Machine-learning estimates, not calculations

1. WSe2, Br_i with charge +1, bulk 2H: ML-predicted r2SCAN rate-limiting migration barrier 0.96 eV
2. ZnSe (F-43m), Ni migration by the vacancy mechanism, zinc-blende, on Zn's site, paired with a vacancy of Zn, charge 0: ML-predicted r2SCAN kinetic barrier to long-range diffusion 1.48 eV
3. CdTe, Cr in interstitial configuration with charge +2, zinc-blende: ML-HSE06 migration barrier 0.75 eV
4. HfO2 (P21/c), interstitial P in charge state +1, monoclinic: ML-r2SCAN rate-limiting migration barrier 2.57 eV
5. GaN (P63mc), Cr in interstitial configuration, q = +2, wurtzite: surrogate HSE06 migration enthalpy 1.41 eV
6. ZnTe (F-43m), 0 state of Se substituting Te and migrating via a Te vacancy, zinc-blende: ML-predicted HSE06 migration enthalpy 2.03 eV
7. Ge, interstitially diffusing Au carrying total charge -1, diamond-cubic: estimated HSE06 energy barrier for diffusion (excluding formation) 0.69 eV
8. SiGe, Br in interstitial configuration, q = +3, ordered zinc-blende: surrogate HSE06 kinetic barrier to long-range diffusion 1.98 eV
9. YOF (R-3m), mobile interstitial Na carrying total charge +1, rhombohedral: surrogate HSE06 kinetic barrier to long-range diffusion 1.36 eV
10. GaAs (F-43m), interstitial Sn atoms in the +4 charge state, zinc-blende: estimated r2SCAN migration energy 1.86 eV
11. SiC (F-43m), interstitial As diffusion, 3C, charge +3: ML-estimated r2SCAN kinetic barrier to long-range diffusion 3.45 eV
12. Mo (Im-3m), vacancy-mediated Li diffusion, bcc, on Mo's site, paired with a vacancy of Mo: ML-r2SCAN migration barrier 1.3 eV